# Approximate values from a learned model for real and hypothetical materials

compound, symmetry, case, method, γ_surf [J m⁻²]
Pd8Pt2Zn, C2/m, (112) surface, ML-r²SCAN, 1.58
Mg2FeSbO6, R3, (11-23) surface, ML-r²SCAN+U, 1.59
monoclinic RuSbTe(102̄) surface, #14, -, ML-r²SCAN+rVV10, 1.29
tetragonal InFe₂Ti₃(101) surface, #123, -, ML-r²SCAN, 2.00
trigonal Ta₂TiBaO₈(0001) surface, #164, -, ML-r²SCAN, 0.54
tetragonal ordered Ga₀.₇₅In₀.₂₅Sb(001) surface, #121, -, ML-r²SCAN, 0.64
Sr4NiO5, P4/m, (101) surface, ML-r²SCAN+U+rVV10, 0.98
orthorhombic perovskite VNaF₃(100) surface, -, -, ML-r²SCAN+U, 0.77
orthorhombic Au₃Sr₂Ge(011) surface, #25, -, ML-r²SCAN, 0.71
Mo2Ru3Ga, P4/mmm, (112) surface, ML-r²SCAN, 2.42
RaZrBeP4O14, C2/m, (110) surface, ML-r²SCAN, 0.70
rhombohedral RhNi₇Mg₃Y(112̄0) surface, #160, -, ML-GGA-PBEsol, 1.94
monoclinic Ga₂Ti₂N(201̄) surface, #12, -, ML-r²SCAN, 1.23
cubic ScKTe₂(100) surface, #227, -, ML-r²SCAN+rVV10, 0.40
tetragonal Mn₂SrP₂(102) surface, #139, -, ML-r²SCAN, 0.84
rhombohedral PaNdO₄(101̄7) surface, #166, -, ML-r²SCAN, 0.93